# Learned estimates of DFT results for known or invented materials (not simulated directly)

Task: estimate the ML-r²SCAN+rVV10 result for melt-quenched amorphous 38.4In2O3–21.6Al2O3–22.4SnO2–17.6GeO2 (mol%) (remark: a learned potential made the glass).
Answer: Young's modulus 116 GPa

Task: estimate the ML-r²SCAN+rVV10 result for melt-quenched amorphous Si0.47Al0.44Y0.09O1.056N0.453 (remark: a learned potential made the glass).
Answer: density 3.14 g/cm³

Q: What does ML-r2SCAN give for the (110) surface of Mg2Zr2Si3 (C2/m)?
A: The work function is 3.76 eV.

Q: What does ML-r²SCAN+rVV10 give for melt-quenched amorphous Ga13Si87 (remark: a learned potential made the glass)?
A: The formation energy is 0.19 eV/atom.

Task: estimate the ML model of a calculation of effective masses (r²SCAN on HSE06's structure, without spin-orbit coupling) result for PbAs2O7 (P63/m).
Answer: mean hole mass 5.2 mₑ

Task: estimate the ML-r2SCAN result for Sr2OClF (P1).
Answer: static permittivity 7.9

Q: What does ML-r2SCAN give for La2CuSbTe5 (Pnma) (remark: without LO-TO splitting)?
A: The top optical phonon is 185 cm⁻¹.

Task: estimate the ML-HSE06 result for melt-quenched amorphous Ge0.5Ta0.5O1.527N0.482 (remark: a learned potential made the glass).
Answer: predicted gap with tail states 3.49 eV

Task: estimate the ML-r2SCAN result for Dy2Ta8Fe3Rh3N7 (P4/mmm).
Answer: shear modulus 130 GPa

Q: What does ML-r²SCAN+rVV10 give for Sr16Ti2IrPtAu2 (C2/m)?
A: The plasma frequency is 1.51 eV.

Q: What does ML-r²SCAN+rVV10 give for ScTi4P5 (R-3m)?
A: The shear modulus is 90 GPa.

Q: What does ML-r²SCAN with HSE06 band edges give for a F-on-S substitution (F_S) in Cu2CdSnSe2S2 (C2) (in the growth limit that most favours this defect) (remark: further charges may be stable)?
A: The formation energy with Fermi level in mid gap is 1.03 eV.

Task: estimate the ML-r²SCAN+rVV10 result for Gd4AlAuCl2O8 (P-3).
Answer: energy of formation -3.08 eV per atom

Task: estimate the ML-r2SCAN result for Ge3MoN3 (P4/mmm).
Answer: predicted band gap 0.00 eV

Task: estimate the ML model of a dielectric-dependent hybrid+SOC result for the β-Al0.75In0.25GaO3/β-Al1.5Ga0.5O3 heterojunction, coherently strained to (−201)-oriented β-Al1.5Ga0.5O3 (remark: this method failed a lab check).
Answer: electron barrier from the first layer into the second 0.85 eV

Q: What does ML-r2SCAN give for Hf7Ta32MnRh8 (P1)?
A: The predicted band gap is 0.00 eV.